Machine-learning estimates, not calculations

We ran ML-predicted r²SCAN+rVV10 on a film of orthorhombic Y3Ge4 (001) on body-centered cubic W (110) and found that its W_sep is 3.3 J/m^2.
We ran ML-predicted r²SCAN+rVV10 on a film of TaN (10-10) [P-6m2] on tetragonal XeIF7 (001) (remark: this method failed a lab check: work of separation) and found that its W_sep is 0.4 J/m^2.
When a film of α-Ga (001) on hexagonal Cr2AlC (0001) is calculated with ML-predicted r²SCAN+rVV10, the W_sep is 3.9 J/m^2.
When a film of trigonal SrMg2As2 (0001) on cubic AgCl (110) is calculated with ML-predicted r²SCAN+rVV10, the W_sep is 1.3 J/m^2.
When P21212 Pd7Se4(010) on Fm-3m VN(100) is calculated with ML-predicted r²SCAN+rVV10, the W_sep is 1.6 J/m^2.
When a film of La (111) on ZrO2-terminated cubic perovskite-type BaZrO3 (001) is calculated with ML-predicted r²SCAN+rVV10 (remark: this method failed a lab check: a work of adhesion's change between two substrates), the W_sep is 1.7 J/m^2.
We ran ML-predicted r²SCAN+rVV10 on a film of cubic CoSi2 (111) on cubic MgAu (100) and found that its W_sep is 2.4 J/m^2.
When P63/mmc Zr(10-10) on I41/amd Sn(110) is calculated with ML-predicted r²SCAN+rVV10, the W_sep is 3.1 J/m^2.
When a film of tetragonal YB4 (100) on orthorhombic BaBr2 (001) is calculated with ML-predicted r²SCAN+rVV10 (remark: this method failed a lab check: work of separation), the W_sep is 0.7 J/m^2.
We ran ML-predicted r²SCAN+rVV10 on a film of cubic Si (100) on tetragonal Na2HgO2 (001) and found that its W_sep is 0.3 J/m^2.
When NiAl(110) on TiO2(110) (rutile structure) is calculated with ML-predicted r²SCAN+rVV10 (remark: this method failed a lab check: a work of adhesion's change between two substrates), the W_sep is 1.3 J/m^2.
When P63/mmc Ti(10-10) on Pmmn RuB2(001) is calculated with ML-predicted r²SCAN+rVV10, the W_sep is 6.5 J/m^2.